Surrogate-model predictions

* Fm-3m NbC(100) on Pnma Ni2Ge(001): ML-r2SCAN+rVV10 work per unit area to separate the interface into two free surfaces 2.76 J/m²
* P6222 NbGe2(10-10) on P63/mmc Tl(10-11): ML-r2SCAN+rVV10 work per unit area to separate the interface into two free surfaces 1.43 J/m²
* RbAlF4(100)/MnPS3(001) junction: ML-r2SCAN+rVV10 work per unit area to separate the interface into two free surfaces 0.24 J/m²
* CoPt(001)/CoSi2(111) junction: ML-r2SCAN+rVV10 work per unit area to separate the interface into two free surfaces 3.97 J/m²
* NdSe(100)/tetragonal GeO2(100) junction: ML-r2SCAN+rVV10 (remark: this method failed a lab check: work of separation) work per unit area to separate the interface into two free surfaces 1.67 J/m²
* BaSe3(100)/LiI(111) junction: ML-r2SCAN+rVV10 work per unit area to separate the interface into two free surfaces 0.55 J/m²
* Nb4O5(101)/AuZn(110) junction: ML-r2SCAN+rVV10 work per unit area to separate the interface into two free surfaces 1.71 J/m²
* monoclinic tungsten trioxide-type WO3(010)/Ce(111) interface: ML-r2SCAN+rVV10 (remark: this method failed a lab check: a work of adhesion's change between two substrates) reversible work per unit area to separate the interface into two free surfaces 3.06 J/m²
* PtSn(10-10)/TiNb3O6(10-11) junction: ML-r2SCAN+rVV10 (remark: this method failed a lab check: work of separation) work per unit area to separate the interface into two free surfaces 0.81 J/m²
* HoMg(100)/CoPt(101) junction: ML-r2SCAN+rVV10 work per unit area to separate the interface into two free surfaces 3.79 J/m²
* AuSn4(010)/SrNbO3(010) junction: ML-r2SCAN+rVV10 work per unit area to separate the interface into two free surfaces 1.17 J/m²
* TiTe2(0001)/HgCdTe2(100) [zincblende (110)] junction: ML-r2SCAN+rVV10 (remark: this method failed a lab check: work of separation) work per unit area to separate the interface into two free surfaces 0.22 J/m²
* Al(111)/IrGe(011) junction: ML-r2SCAN+rVV10 work per unit area to separate the interface into two free surfaces 2.55 J/m²
* VNi3(101)/Ni3Si(111) junction: ML-r2SCAN+rVV10 work per unit area to separate the interface into two free surfaces 4.71 J/m²
* AuZn(111)/MgAu(100) junction: ML-r2SCAN+rVV10 work per unit area to separate the interface into two free surfaces 2.45 J/m²
* Cu(111)/KLaS2(10-14) junction: ML-r2SCAN+rVV10 (remark: this method failed a lab check: work of separation) work per unit area to separate the interface into two free surfaces 0.84 J/m²